Estimates from a network trained on simulations for known or invented materials (not simulated directly):

At the ML-HSE06 hybrid DFT level, a-Ge–As–Te–Se (3 at.% Ge, 27 at.% As, 7 at.% Te and 63 at.% Se) (remark: a learned potential made the glass) shows a predicted band gap excluding tail states of 2.07 eV.
At the ML-r2SCAN meta-GGA level, a-TiYTaSiOx (Ti:Y:Ta:Si = 38:32:24:6) (remark: a learned potential made the glass) shows a predicted Eg (with band tails) of 3.31 eV.
At the ML-HSE06 hybrid DFT level, a-As–Sb–Se–S (15 at.% As, 14 at.% Sb, 29 at.% Se and 42 at.% S) (remark: a learned potential made the glass) shows a predicted band gap excluding tail states of 2.08 eV.
According to ML-r2SCAN meta-GGA, a-SiAlMgScOx (Si:Al:Mg:Sc = 40:27:26:7) (remark: a learned potential made the glass) has a predicted Eg (with band tails) of 4.31 eV.
At the ML-r2SCAN meta-GGA level, amorphous Al59Si41 oxynitride with 11% N (remark: a learned potential made the glass) shows a predicted Eg (with band tails) of 3.75 eV.
At the ML-HSE06 hybrid DFT level, a-Ge–As–S (22 at.% Ge, 13 at.% As and 65 at.% S) (remark: a learned potential made the glass) shows a predicted band gap excluding tail states of 3.04 eV.
At the ML-HSE06 hybrid DFT level, a-As–Sb–Te–S (6 at.% As, 30 at.% Sb, 31 at.% Te and 33 at.% S) (remark: a learned potential made the glass) shows a predicted band gap excluding tail states of 1.55 eV.
According to ML-HSE06 hybrid DFT, a-AlSiYOx (Al:Si:Y = 40:37:23) (remark: a learned potential made the glass) has a predicted Eg (with band tails) of 5.63 eV.
According to ML-r2SCAN meta-GGA, amorphous silicon titanium oxide (Ti/(Si+Ti) = 0.39) (remark: a learned potential made the glass) has a predicted Eg (with band tails) of 3.35 eV.
At the ML-HSE06 hybrid DFT level, amorphous Si94Sc6 oxynitride with 8% N (remark: a learned potential made the glass) shows a predicted Eg (with band tails) of 5.14 eV.
At the ML-r2SCAN meta-GGA level, amorphous Si40Mg34Al26 oxide (remark: a learned potential made the glass) shows a predicted Eg (with band tails) of 4.23 eV.
At the ML-r2SCAN meta-GGA level, a-MgTiSiOx (Mg:Ti:Si = 65:20:15) (remark: a learned potential made the glass) shows a predicted Eg (with band tails) of 3.40 eV.